Neural-network predictions for materials that may not exist (not first-principles results):

Compound, Symmetry, System, Theory, Remark, Transition level above valence band (0/-1) [eV]
Sr2NF, "Fd-3m, No. 227", carbon on the nitrogen site, ML-DD-RSH-CAM, further charges may be stable, 2.70
Ag2InTbTe4, "I-4, No. 82", vanadium on the terbium site, ML-r2SCAN+rVV10 with HSE06 band edges, further charges may be stable; 4f levels left out, 0.98
S7H10Ru2, "P2_1/c, No. 14", hydrogen vacancy, ML-r2SCAN+rVV10 with HSE06 band edges, further charges may be stable, 1.58
ordered Cd0.5Zn0.5Se, "Pna2_1, No. 33", lithium on the zinc site, ML-r2SCAN with HSE06 band edges, further charges may be stable, 0.10
ZnBi2, "P4_32_12, No. 96", tellurium on the bismuth site, ML-r2SCAN with HSE06 band edges, further charges may be stable, 0.93
WMoS4, P-6m2, interstitial H, ML-DD-RSH-CAM, further charges may be stable, 1.27
CoAsO4, "C2/c, No. 15", tin on the arsenic site, ML-r2SCAN with HSE06 band edges, further charges may be stable, 1.70
CaMgGe, Pnma, interstitial H, ML-DFT-HSE06, further charges may be stable, 0.00
Sc2Mo3O12, "Pbcn, No. 60", magnesium on the scandium site, ML-DD-RSH-CAM, further charges may be stable, 2.34
SiO2, "C222_1, No. 20", boron on the silicon site, ML-DFT-HSE06, further charges may be stable, 1.90
BiI3, P-31m, In on Bi's site, ML-r2SCAN+rVV10 with HSE06 band edges, further charges may be stable, 2.25
Cu2CdSiSeS3, "Cm, No. 8", lithium on the cadmium site, ML-r2SCAN with HSE06 band edges, further charges may be stable, 0.11
BeP2, "C2/c, No. 15", germanium on the phosphorus site, ML-r2SCAN with HSE06 band edges, further charges may be stable, 0.55
Rb3PaS8, "I-42m, No. 121", protactinium-on-rubidium antisite, ML-r2SCAN+rVV10 with HSE06 band edges, further charges may be stable, 2.03
Ag2CdSnS4, "I-42m, No. 121", lithium on the cadmium site, ML-r2SCAN+rVV10 with HSE06 band edges, further charges may be stable, 0.06
ordered In0.5Al0.5N, "P-4m2, No. 115", iron on the indium site, ML-r2SCAN+rVV10 with HSE06 band edges, further charges may be stable, 2.47
AgPtO2, "P2/m, No. 10", hydrogen interstitial defect, ML-DD-RSH-CAM, further charges may be stable, 2.01
ordered Cs0.25Li0.75Cl, "Cmcm, No. 63", chlorine self-interstitial, ML-DD-RSH-CAM, further charges may be stable, 3.77
SrMgSn, "Pnma, No. 62", lithium on the strontium site, ML-DFT-HSE06, further charges may be stable, 0.00
CaMg2Bi2, P-3m1, Li on Ca's site, ML-DFT-HSE06, further charges may be stable, 0.00
SrLa2Al2O7, "I4/mmm, No. 139", gold on the aluminum site, ML-r2SCAN with HSE06 band edges, further charges may be stable, 2.69
K8Sb2Se, P-1, Se on K's site, ML-r2SCAN with HSE06 band edges, further charges may be stable, 0.60
Ca3SnTe4, R-3m, Mn on Sn's site, ML-r2SCAN with HSE06 band edges, further charges may be stable, 1.36
SrMoO4, I41/a, Sr on Mo's site, ML-r2SCAN with HSE06 band edges, further charges may be stable, 2.38
PdSeO3, "P2_1/m, No. 11", nitrogen on the oxygen site, ML-DD-RSH-CAM, further charges may be stable, 2.46
MgBeSb4, "F222, No. 22", nitrogen on the antimony site, ML-r2SCAN with HSE06 band edges, further charges may be stable, 0.64
CuGa3As2Se2, "P-4m2, No. 115", tantalum on the gallium site, ML-r2SCAN with HSE06 band edges, further charges may be stable, 1.12
baghdadite (Ca3ZrSi2O9), -, niobium on the calcium site, ML-r2SCAN with HSE06 band edges, further charges may be stable, 5.48
Ba2P2Se6, "P2_1/c, No. 14", nitrogen on the selenium site, ML-r2SCAN+rVV10 with HSE06 band edges, further charges may be stable, 0.87
Al2(SeO4)3, "R-3, No. 148", niobium on the aluminum site, ML-r2SCAN with HSE06 band edges, further charges may be stable, 4.81
CaMg(CO3)2, "R-3, No. 148", ruthenium on the magnesium site, ML-DD-RSH-CAM, further charges may be stable, 8.01
Ba6Pd5O15, "C2, No. 5", nitrogen on the oxygen site, ML-r2SCAN with HSE06 band edges, further charges may be stable, 1.34